HfSiO₄ with a Mg₃Nb metal gate by ML-r2SCAN (remark: a learned potential made the glass) → W_sep (unrelaxed) 1.34 J m-2
Al₂O₃ with a Nb₃Ti metal gate, with 4.5 O/nm² at the interface by ML-r2SCAN (remark: a learned potential made the glass) → W_sep (unrelaxed) 2.45 J m-2
ZrO₂ with a crystalline Pt₃Ag metal gate, with 7 O/nm² at the interface by ML-r2SCAN (remark: a learned potential made the glass) → W_sep (unrelaxed) 2.05 J m-2
HfSiO₄ with a crystalline Ti₃ZrC₄ metal gate by ML-r2SCAN (remark: a learned potential made the glass) → W_sep (unrelaxed) 1.22 J m-2
OsTc on amorphous ZrO2 by ML-r2SCAN (remark: a learned potential made the glass) → W_sep (unrelaxed) 2.64 J m-2
ZrO₂ with a largely disordered Rh₃Ba metal gate, with 7 O/nm² at the interface by ML-r2SCAN (remark: a learned potential made the glass) → W_sep (unrelaxed) 2.90 J m-2
AuLa on amorphous ZrO2 with 7 O/nm² between them by ML-r2SCAN (remark: a learned potential made the glass) → W_sep (unrelaxed) 3.72 J m-2
ZrO₂ with a crystalline Nb₃ZrN₄ metal gate, with 2 O/nm² at the interface by ML-r2SCAN (remark: a learned potential made the glass) → W_sep (unrelaxed) 4.15 J m-2
SiO₂ with an Al₃W metal gate by ML-r2SCAN (remark: a learned potential made the glass) → W_sep (unrelaxed) 0.67 J m-2
Ba3W on amorphous Al2O3 by ML-r2SCAN (remark: a learned potential made the glass) → W_sep (unrelaxed) 2.41 J m-2
HfO₂ with a crystalline W₃Ti metal gate by ML-r2SCAN (remark: a learned potential made the glass) → W_sep (unrelaxed) 3.39 J m-2
crystalline HfNbN2 on amorphous Al2O3 with 2 O/nm² between them by ML-r2SCAN (remark: a learned potential made the glass) → W_sep (unrelaxed) 3.56 J m-2
Al₂O₃ with a Zn₃Mn metal gate, with 4.5 O/nm² at the interface by ML-r2SCAN (remark: a learned potential made the glass) → W_sep (unrelaxed) 2.28 J m-2
SiO₂ with a Cr₃Hf metal gate by ML-r2SCAN (remark: a learned potential made the glass) → W_sep (unrelaxed) 2.38 J m-2
HfO₂ with a crystalline IrTa metal gate by ML-r2SCAN (remark: a learned potential made the glass) → W_sep (unrelaxed) 3.81 J m-2
SiO₂ with a crystalline Zr₃WC₄ metal gate by ML-r2SCAN (remark: a learned potential made the glass) → W_sep (unrelaxed) 1.04 J m-2
PtW on amorphous Al2O3 by ML-r2SCAN (remark: a learned potential made the glass) → W_sep (unrelaxed) 1.82 J m-2
SiO₂ with a SiNb metal gate by ML-r2SCAN (remark: a learned potential made the glass) → W_sep (unrelaxed) 0.63 J m-2
ZrO₂ with a crystalline Ca₃TaN₄ metal gate by ML-r2SCAN (remark: a learned potential made the glass) → W_sep (unrelaxed) 3.23 J m-2
ZrO₂ with a crystalline Zr₃Mo metal gate by ML-r2SCAN (remark: a learned potential made the glass) → W_sep (unrelaxed) 4.13 J m-2
SiO₂ with a crystalline RuTa metal gate by ML-r2SCAN (remark: a learned potential made the glass) → W_sep (unrelaxed) 2.23 J m-2
ZrO₂ with a largely disordered LaZr metal gate by ML-r2SCAN (remark: a learned potential made the glass) → W_sep (unrelaxed) 4.20 J m-2
Co3Hf on amorphous ZrO2 by ML-r2SCAN (remark: a learned potential made the glass) → W_sep (unrelaxed) 3.13 J m-2